Approximate values from a learned model for known or invented materials

With ML-r2SCAN meta-GGA, we obtain for Si$_{0.53}$Y$_{0.35}$Sc$_{0.12}$O$_{1.219}$N$_{0.364}$ glass (remark: a learned potential made the glass) a formation energy of -2.87 eV/atom. With ML-r2SCAN+D3, we obtain for Si$_{8}$As$_{48}$Sb$_{16}$S$_{28}$ glass (remark: a learned potential made the glass) a formation energy of -0.09 eV/atom. Calculations on amorphous Te20Si10S6Se64 with ML-r2SCAN+D3 (remark: a learned potential made the glass) yield a formation energy of -0.08 eV/atom. Calculations on Si$_{0.43}$Al$_{0.39}$Sr$_{0.18}$O$_{0.847}$N$_{0.519}$ glass with ML-r2SCAN meta-GGA (remark: a learned potential made the glass) yield a formation energy of -2.34 eV/atom. With ML-r2SCAN+D3, we obtain for Ga$_{11}$Ge$_{25}$Si$_{5}$Se$_{59}$ glass (remark: a learned potential made the glass) a formation energy of -0.31 eV/atom. With ML-r2SCAN meta-GGA, we obtain for (Ga$_{2}$O$_{3}$)$_{0.91}$(La$_{2}$O$_{3}$)$_{0.09}$ glass (remark: a learned potential made the glass) a formation energy of -2.38 eV/atom. Calculations on Ge$_{16}$Sb$_{20}$Se$_{58}$S$_{6}$ glass with ML-r2SCAN+D3 (remark: a learned potential made the glass) yield a formation energy of -0.20 eV/atom. Calculations on Ge$_{30}$Sb$_{25}$S$_{45}$ glass with ML-r2SCAN+D3 (remark: a learned potential made the glass) yield a formation energy of -0.12 eV/atom. With ML-r2SCAN+D3, we obtain for amorphous Ge53Si24Te15S8 (remark: a learned potential made the glass) a formation energy of -0.04 eV/atom. With ML-r2SCAN+D3, we obtain for Ga$_{18}$Ge$_{19}$S$_{63}$ glass (remark: a learned potential made the glass) a formation energy of -0.46 eV/atom. Calculations on Ga$_{14}$Se$_{86}$ glass with ML-r2SCAN+D3 (remark: a learned potential made the glass) yield a formation energy of -0.12 eV/atom. With ML-r2SCAN meta-GGA, we obtain for Ti$_{0.53}$Si$_{0.47}$O$_{1.714}$N$_{0.19}$ glass (remark: a learned potential made the glass) a formation energy of -2.73 eV/atom. With ML-r2SCAN meta-GGA, we obtain for Si$_{0.5}$Sr$_{0.38}$Ta$_{0.12}$O$_{1.264}$N$_{0.277}$ glass (remark: a learned potential made the glass) a formation energy of -2.74 eV/atom. With ML-r2SCAN meta-GGA, we obtain for amorphous Si80La16Ta4 oxide (remark: a learned potential made the glass) a formation energy of -3.04 eV/atom. Calculations on Si$_{16}$As$_{17}$Te$_{67}$ glass with ML-r2SCAN+D3 (remark: a learned potential made the glass) yield a formation energy of 0.07 eV/atom. Calculations on (SiO$_{2}$)$_{0.59}$(La$_{2}$O$_{3}$)$_{0.156}$(MgO)$_{0.254}$ glass with ML-r2SCAN meta-GGA (remark: a learned potential made the glass) yield a formation energy of -3.18 eV/atom. With ML-r2SCAN meta-GGA, we obtain for amorphous Si-Ti-Y-O-N (cation ratio Si:Ti:Y = 79:17:4, N/(N+O) = 0.17) (remark: a learned potential made the glass) a formation energy of -2.60 eV/atom. Calculations on (SiO$_{2}$)$_{0.43}$(MgO)$_{0.33}$(TiO$_{2}$)$_{0.24}$ glass with ML-r2SCAN meta-GGA (remark: a learned potential made the glass) yield a formation energy of -2.97 eV/atom. With ML-r2SCAN+D3, we obtain for Ge$_{15}$Si$_{20}$S$_{65}$ glass (remark: a learned potential made the glass) a formation energy of -0.48 eV/atom. Calculations on (SiO$_{2}$)$_{0.613}$(Al$_{2}$O$_{3}$)$_{0.133}$(ZrO$_{2}$)$_{0.231}$(La$_{2}$O$_{3}$)$_{0.023}$ glass with ML-r2SCAN meta-GGA (remark: a learned potential made the glass) yield a formation energy of -3.10 eV/atom. Calculations on amorphous Si86Sc14 oxynitride with 36% N with ML-r2SCAN meta-GGA (remark: a learned potential made the glass) yield a formation energy of -2.25 eV/atom. Calculations on Ge$_{18}$Si$_{13}$As$_{18}$Te$_{6}$Se$_{45}$ glass with ML-r2SCAN+D3 (remark: a learned potential made the glass) yield a formation energy of -0.15 eV/atom. Calculations on amorphous Si69Mg19Ti12 oxynitride with 8% N with ML-r2SCAN meta-GGA (remark: a learned potential made the glass) yield a formation energy of -2.77 eV/atom. Calculations on Si$_{0.8}$Y$_{0.2}$O$_{1.707}$N$_{0.129}$ glass with ML-r2SCAN meta-GGA (remark: a learned potential made the glass) yield a formation energy of -2.91 eV/atom. Calculations on Ge$_{11}$Te$_{89}$ glass with ML-r2SCAN+D3 (remark: a learned potential made the glass) yield a formation energy of 0.10 eV/atom. With ML-r2SCAN meta-GGA, we obtain for amorphous Se50Al39Ti11 oxide (remark: a learned potential made the glass) a formation energy of -2.28 eV/atom. Calculations on (La$_{2}$O$_{3}$)$_{0.314}$(MgO)$_{0.571}$(Y$_{2}$O$_{3}$)$_{0.114}$ glass with ML-r2SCAN meta-GGA (remark: a learned potential made the glass) yield a formation energy of -3.18 eV/atom. Calculations on (Ga$_{2}$O$_{3}$)$_{0.369}$(La$_{2}$O$_{3}$)$_{0.36}$(TiO$_{2}$)$_{0.198}$(Al$_{2}$O$_{3}$)$_{0.072}$ glass with ML-r2SCAN meta-GGA (remark: a learned potential made the glass) yield a formation energy of -3.03 eV/atom. Calculations on amorphous Si82Sr12Y6 oxynitride with 12% N with ML-r2SCAN meta-GGA (remark: a learned potential made the glass) yield a formation energy of -2.76 eV/atom. Calculations on amorphous Mg34Al29Sc25Si12 oxide with ML-r2SCAN meta-GGA (remark: a learned potential made the glass) yield a formation energy of -3.17 eV/atom. Calculations on amorphous La31Si28Mg26Sc15 oxide with ML-r2SCAN meta-GGA (remark: a learned potential made the glass) yield a formation energy of -3.33 eV/atom. Calculations on amorphous Ge26Si17Se43Te14 with ML-r2SCAN+D3 (remark: a learned potential made the glass) yield a formation energy of -0.17 eV/atom.